Crystal; Symmetry; Theory; m*_DOS,h [m0]
rhombohedral Ge7S10; R32; ML-r²SCAN; 4.5
rhombohedral Ni2ThSnO6; R3; ML-r²SCAN+U; 9.4
C7H14ClGa10O6Sm; P-1; ML-r²SCAN+rVV10; 7.0
monoclinic SbO2I; C2/c; ML-r²SCAN; 3.25
Na3RuO3; R-3; ML-r²SCAN; 13.6
triclinic GdAl6Si18O2N30; P1; ML-r²SCAN; 5.3
cubic K2CoF6; Fm-3m; ML-r²SCAN+U; 17.3
orthorhombic PbMg11Zn24O36; Fmm2; ML-r²SCAN; 2.91
AmBr2F; Cm; ML-r²SCAN+rVV10; 6.5
orthorhombic LiMgRuO4; Imma; ML-r²SCAN+U; 4.9
hexagonal CrV3O9; P-6c2; ML-r²SCAN+U; 12.2
triclinic Ba2MnTl6V2B2O14; P1; ML-r²SCAN; 5.0
monoclinic Ra3SSe2; P21/m; ML-r²SCAN+rVV10; 2.54
tetragonal CsY3S5; I422; ML-r²SCAN; 1.93
monoclinic LiMg14Ni4MoO20; P21/m; ML-r²SCAN+U; 8.8
monoclinic BaYAgS3; P21/m; ML-r²SCAN+rVV10; 1.67
Ca2SiAs4; Pnma; ML-r²SCAN+rVV10; 1.29
Rb4HfSe4; I-42m; ML-r²SCAN+rVV10; 6.9
orthorhombic Mg3CdNi4Te2O12; Pna21; ML-r²SCAN+U; 4.3
rhombohedral PbPt(GaO3)2; R-3; ML-r²SCAN; 3.81
tetragonal Be2SnTiAs4; I-4; ML-r²SCAN; 0.97
In2VTiF8; P-1; ML-r²SCAN+U+rVV10; 6.8
orthorhombic Ag(AsH6)H; Pnma; ML-r²SCAN; 2.09
orthorhombic Ca3Hg6Sb3Cl3O10; Cmcm; ML-r²SCAN; 1.78